According to ML-HSE06 + spin-orbit coupling, the Hg0.3125Zn0.6875Se–Zn0.875Mg0.125S0.125Se0.875 heterointerface, strained to GaAs (110) (remark: this method failed a lab check) has a hole barrier from the first layer into the second of 0.52 eV.
At the ML-HSE06 + spin-orbit coupling level, the Al0.625Ga0.375Sb–indium phosphide heterointerface, strained to InAs (001) (remark: this method failed a lab check) shows a hole barrier from the first layer into the second of 0.64 eV.
At the ML-HSE06 + spin-orbit coupling level, the In0.8125Ga0.1875As–In0.25Ga0.75As0.25P0.75 heterointerface, strained to InP (110) (remark: this method failed a lab check) shows a hole barrier from the first layer into the second of 0.23 eV.
According to ML-HSE06 + spin-orbit coupling, Zn0.5625Mg0.4375Se/GaAs on InP(001) (remark: this method failed a lab check) has a hole barrier from the first layer into the second of -1.37 eV.
According to ML-HSE06 + spin-orbit coupling, the In0.375Ga0.625Sb–Hg0.4375Mg0.5625Se0.8125Te0.1875 heterointerface, strained to In0.0625Al0.9375Sb (001) (remark: this method failed a lab check) has a hole barrier from the first layer into the second of 1.26 eV.
At the ML-HSE06 + spin-orbit coupling level, MgSe0.6875Te0.3125/MgS0.375Te0.625 on Zn0.4375Cd0.5625Se(001) (remark: this method failed a lab check) shows a hole barrier from the first layer into the second of -0.30 eV.
At the ML-HSE06 + spin-orbit coupling level, AlAs0.0625Sb0.9375/InAs on InP(001) (remark: this method failed a lab check) shows a hole barrier from the first layer into the second of 0.28 eV.
According to ML-HSE06 + spin-orbit coupling, the indium phosphide–In0.6875Al0.3125As heterointerface, strained to In0.375Ga0.625As (001) (remark: this method failed a lab check) has a hole barrier from the first layer into the second of -0.36 eV.
According to ML-HSE06 + spin-orbit coupling, the Si0.9375Sn0.0625–Si0.625Ge0.375 heterointerface, strained to Ge (110) (remark: this method failed a lab check) has a hole barrier from the first layer into the second of -0.10 eV.
At the ML-HSE06 + spin-orbit coupling level, the In0.5Al0.125Ga0.375As0.125Sb0.875–Ga0.875Al0.125N0.125Sb0.875 heterointerface, strained to In0.5Al0.125Ga0.375As0.125Sb0.875 (001) (remark: this method failed a lab check) shows a hole barrier from the first layer into the second of -0.11 eV.
At the ML-HSE06 + spin-orbit coupling level, GaAs0.0625Sb0.9375/Al0.625Ga0.375As0.6875Sb0.3125 on In0.25Ga0.75As(001) (remark: this method failed a lab check) shows a hole barrier from the first layer into the second of 0.91 eV.
According to ML-HSE06 + spin-orbit coupling, the In0.3125Ga0.6875As0.75Sb0.25–Al0.75Ga0.25Sb heterointerface, strained to InAs (001) (remark: this method failed a lab check) has a hole barrier from the first layer into the second of 0.06 eV.